Estimates, from a fitted model

# ML-estimated enthalpy of formation [eV/atom]; ML-estimated average atomic volume [Å³]
Ag3O3Tb is -1.50, 15.20
NaSe6F2 is -0.70, 23.7
NOS2Y3 is -2.71, 19.02
H5V is 0.07, 7.54
Ca0.06Zr0.94Br3.1 is -1.65, 31.8
Ag3Co [Pnma, no. 62] is 0.20, 15.75
MgH8S4I2 is -0.42, 19.36
S2Se2Tm3 is -2.21, 23.9
Se3Tl2 is -0.23, 28.1
Co2O9S3 is -1.42, 12.54
Cl22Fe2Li12Sr3 is -2.10, 20.7
Au2In is -0.16, 18.60
CrHI4 is -0.42, 30.9
Na8SiTe6 [F-43m, no. 216] is -0.91, 31.2
GaBMo is -0.36, 11.91
GePb3 is 0.11, 31.9
Be2CdGeF10 is -2.95, 12.78
Nb0.9Hf0.1 is -0.04, 18.48
BeGa2S4 is -1.03, 19.17
Be2Si [Fm-3m] is -0.08, 11.67
H2S2Sr is -1.10, 20.2
AgLaTe2 is -1.18, 30.2
Mn2.7Mg0.3O1.95 is -1.66, 11.61
FeI3 is -0.30, 35.6